Calculated results with some random noise added

When the Al vacancy in theta-Al2O3 is calculated with approximate HSE06 (remark: v_Al(-3) may not be converged), the triple acceptor level (2−/3−) below Ec is 3.81 eV.

We ran approximate HSE06 on Sn on Hf's site next to Y on Hf's site in monoclinic HfO2 (space group P21/c) and found that its association energy (positive = bound) for Sn_Hf^{2-} + Y_Hf^{-} -> (Sn_Hf-Y_Hf)^{3-} is -0.45 eV.

When an Y–F defect pair (Y_Zr–F_O) in monoclinic HfZrO4 (space group Pc) (chemically ordered alloy) is calculated with approximate HSE06, the association energy (positive = bound) for F_O^{+} + Y_Zr^{0} -> (F_O-Y_Zr)^{+} is 0.59 eV.

When a P–As defect pair (P_N–As_N) in alpha-GaN is calculated with approximate HSE06, the association energy (positive = bound) for neutral defects is -0.26 eV.

We ran approximate HSE06 on an O–O defect pair (O_i–O_i) in monoclinic Ga2O3 and found that its association energy (positive = bound) for O_i^{2-} + O_i^{0} -> (O_i-O_i)^{2-} is 1 eV.

We ran approximate HSE06 on a Ti–Ge defect pair (Ti_Si–Ge_Si) in 4H-SiC and found that its association energy (positive = bound) for neutral defects is 0.13 eV.

We ran approximate HSE06 on a N–Al defect pair (N_O–Al_Si) in alpha-quartz SiO2 and found that its association energy (positive = bound) for n-type limit, EF = Ec is -1.68 eV.

We ran approximate HSE06 on Sb on Si's site next to a vacancy of Si in diamond cubic Si (space group Fd-3m) and found that its acceptor level (0/−) above Ev is 0.59 eV.

When Be on Ga's site next to interstitial H in zinc-blende GaSb (space group F-43m) is calculated with approximate HSE06, the association energy (positive = bound) for p-type limit, EF = Ev is 1.06 eV.

When interstitial S (S_i) diffusion in α-quartz GeO2 (space group P3121) (neutral) is calculated with approximate r2SCAN, the ΔEm ([0 0 1] direction) is 0.97 eV.

When an O–Nb defect pair (O_i–Nb_Zr) in monoclinic ZrO2 (space group P21/c) is calculated with approximate HSE06, the double acceptor level (−/2−) above Ev is 4.34 eV.

When Mg on Ga's site next to a vacancy of P in zinc-blende GaP (space group F-43m) is calculated with approximate HSE06 (remark: v_P(-3) can rearrange into a lower defect; v_P can rearrange into a lower defect; a lower state of v_P(-3) may be missing), the association energy (positive = bound) for n-type limit, EF = Ec is 0.1 eV.